Surrogate-model predictions

compound & symmetry & system & theory & result \\
\hline
wurtzite ZnO & - & B_Zn-Re_Zn pair & estimated HSE06 & charge-conserving binding energy for B_Zn(+1) + Re_Zn(+1) → B_Zn–Re_Zn(+2) -0.24 eV \\
4H-SiC & - & Mg-on-C substitution in the first coordination shell of B occupying one Si site & ML-estimated HSE06 & binding energy (positive if they attract) (between neutral defects) 3.02 eV \\
diamond cubic Si & Fd-3m & single Li interstitial and the Sb-on-Si substitution side by side & surrogate HSE06 & pair binding energy at total charge 0 -0.1 eV \\
θ-Al2O3 & - & nearest-neighbor pair of interstitial fluorine and a C_O substitution & ML-estimated HSE06 & binding energy for C_O(+1) + F_i(-1) → C_O–F_i(0) 2.24 eV \\
hafnon (HfSiO4) & - & 1NN complex of In on the Hf sublattice with Sn substituting for Si & ML-predicted HSE06 & binding energy at E_F = mid-gap 0.08 eV \\
wurtzite GaN & P63mc & F substituting for N next to W at a Ga site & ML-estimated HSE06 & complex binding energy, F_N(+1) + W_Ga(+1) → F_N–W_Ga(+2) 0.54 eV \\
zinc-blende ZnS & F-43m & nearest-neighbour configuration of a single Li atom replacing Zn and an interstitial O atom & ML-predicted HSE06 & binding energy of the +1 complex 1.11 eV \\
zinc-blende AlAs & F-43m & complex of substitutional beryllium on the aluminum sublattice and a lithium atom at an interstitial site & surrogate HSE06 & charge-neutral pair binding energy 2.62 eV \\
zinc-blende GaAs & - & Ca_Ga-Sb_Ga pair & surrogate HSE06 & binding energy of the complex formed via Ca_Ga(-1) + Sb_Ga(+2) → Ca_Ga–Sb_Ga(+1) 0.54 eV \\
SiGe, ordered as zinc blende (the real alloy is random) & - & Al atom occupying a Si site paired with a vacancy on the Ge site & ML-HSE06 & fixed-charge binding energy for Al_Si(-1) + v_Ge(0) → Al_Si–v_Ge(-1) 0.81 eV \\
β-Ga2O3 & C2/m & Sn_Ga-Cu_i complex & ML-HSE06 & fixed-charge binding energy for Sn_Ga(+1) + Cu_i(+1) → Sn_Ga–Cu_i(+2) -0.37 eV \\
A-La2O3 & - & first-neighbour pair formed by the Ge-on-La substitution and substitutional Ta on the La site & estimated HSE06 & binding energy of the neutral pair 2.29 eV \\